Surrogate-model predictions

Calculations on Al on Zr's site next to S on O's site in monoclinic ZrO2 [P21/c] with ML-predicted HSE06 (remark: shallow levels aren't counted) yield a transition level above valence band (+1/-1) of 2.3 eV.

With ML-estimated HSE06, we obtain for the K–H complex (K_i–H_i) in romarchite (SnO) a binding energy (positive if they attract) (between neutral defects) of -0.05 eV.

With surrogate HSE06, we obtain for the N–Mn complex (N_i–Mn_i) in c-Si (remark: shallow levels aren't counted) a transition level below conduction band (+1/0) of 0.54 eV.

Calculations on the N–Bi complex (NGe–BiGe) in diamond-cubic Ge [Fd-3m, no. 227] with ML-HSE06 yield a binding energy (positive if they attract) (Bi_Ge(+1) + N_Ge(-1) → Bi_Ge–N_Ge(0)) of 1.32 eV.

With ML-predicted HSE06, we obtain for the Cl–Ti complex (Cl_i–Ti_O) in rutile TiO2 [P4_2/mnm, no. 136] a binding energy (positive if they attract) (Fermi level at mid-gap) of 0.27 eV.

With estimated HSE06, we obtain for As on O's site next to Fe on Be's site in wurtzite BeO [P63mc] (remark: shallow levels aren't counted) a transition level above valence band (+1/0) of 3.17 eV.

With ML-predicted HSE06, we obtain for the Sc–N complex (ScHf–NO) in monoclinic HfO2 a binding energy (positive if they attract) (between neutral defects) of 1.64 eV.

Calculations on vacancy-mediated O diffusion on the Si sublattice in 3C-SiC (2+ charge state) with estimated r2SCAN yield a migration barrier of 7.39 eV.

Calculations on migration of the Ta interstitial in zinc-blende GaP (5+ charge state) with ML-r2SCAN yield a migration barrier of 2.68 eV.

With estimated r2SCAN, we obtain for Br migration by the interstitial mechanism in YOF [R-3m] (rhombohedral, charge -1) a migration barrier of 1.26 eV.

With ML-predicted HSE06, we obtain for the Zn–Ge complex (Zn_i–Ge_Zn) in wurtzite ZnO a binding energy (positive if they attract) (Ge_Zn(0) + Zn_i(+2) + e⁻ → Ge_Zn–Zn_i(+1)) of 1.02 eV.

Calculations on the Sc–Ga complex (ScSi–GaSi) in ZrSiO4 [I4_1/amd, no. 141] with surrogate HSE06 yield a binding energy (positive if they attract) (Ga_Si(-1) + Sc_Si(-1) → Ga_Si–Sc_Si(-2)) of -0.35 eV.